# Values estimated by a neural network for materials that may not exist (not calculations)

NpO<sub>2</sub>Br<sub>2</sub> (space group No. 139) by ML-r²SCAN => lattice contribution to the static dielectric constant 7.5